{"compound": "Cd3Zr3O", "space_group": "Fd-3m", "method": "ML-r2SCAN+rVV10", "elastic modulus [GPa]": 152}
{"compound": "La3Cu9BS10", "space_group": "P21/c", "method": "ML-r2SCAN", "elastic modulus [GPa]": 91}
{"compound": "GaAg3SrSe4", "space_group": "P-1", "method": "ML-r2SCAN", "elastic modulus [GPa]": 41}
{"compound": "Ga3Pd2", "space_group": "P-3m1", "method": "ML-r2SCAN+rVV10", "elastic modulus [GPa]": 121}
{"compound": "YMnSn2O6", "space_group": "C2/c", "method": "ML-r2SCAN", "elastic modulus [GPa]": 121}
{"compound": "Sr6Te3SeS2", "space_group": "C2/m", "method": "ML-r2SCAN+rVV10", "elastic modulus [GPa]": 69}
{"compound": "Hf3Re2P", "space_group": "P4132", "method": "ML-r2SCAN", "elastic modulus [GPa]": 207}
{"compound": "SrSb", "space_group": "P-62m", "method": "ML-r2SCAN+rVV10", "elastic modulus [GPa]": 52}
{"compound": "Sr4Mn3O10", "space_group": "Cmce", "method": "ML-r2SCAN", "elastic modulus [GPa]": 157}
{"compound": "RuNi2Cu8V11O41", "space_group": "Cmm2", "method": "ML-r2SCAN+U", "elastic modulus [GPa]": 135}
{"compound": "AuPtW2", "space_group": "Fm-3m", "method": "ML-r2SCAN", "elastic modulus [GPa]": 236}
{"compound": "Cu7Fe2O9", "space_group": "C2", "method": "ML-r2SCAN+U", "elastic modulus [GPa]": 97}
{"compound": "Hf2InSi6Se", "space_group": "P-3m1", "method": "ML-r2SCAN+rVV10", "elastic modulus [GPa]": 98}
{"compound": "Pd6ScTe5", "space_group": "Cmmm", "method": "ML-r2SCAN", "elastic modulus [GPa]": 63}
{"compound": "Ba4Ca3Sn2Sb9Rh18", "space_group": "Pm", "method": "ML-r2SCAN+rVV10", "elastic modulus [GPa]": 113}
{"compound": "MnMgCuO4", "space_group": "Imma", "method": "ML-r2SCAN+U", "elastic modulus [GPa]": 179}
{"compound": "InCd2YO2", "space_group": "P-3m1", "method": "ML-r2SCAN", "elastic modulus [GPa]": 64}
{"compound": "Ga4ZnK6Ge17Si12", "space_group": "F-43m", "method": "ML-r2SCAN", "elastic modulus [GPa]": 114}
{"compound": "TiWTa2", "space_group": "P4/mmm", "method": "ML-r2SCAN", "elastic modulus [GPa]": 183}
{"compound": "YMg15", "space_group": "P-6m2", "method": "ML-r2SCAN", "elastic modulus [GPa]": 50}
{"compound": "Ir3Rh2Ge", "space_group": "R-3m", "method": "ML-r2SCAN", "elastic modulus [GPa]": 350}
{"compound": "Na8Ba2Y26N39", "space_group": "P1", "method": "ML-r2SCAN", "elastic modulus [GPa]": 144}
{"compound": "Lu2BaO4", "space_group": "Pnma", "method": "ML-r2SCAN", "elastic modulus [GPa]": 183}
{"compound": "Cd6NaB3Te5S6", "space_group": "P31m", "method": "ML-r2SCAN+rVV10", "elastic modulus [GPa]": 39}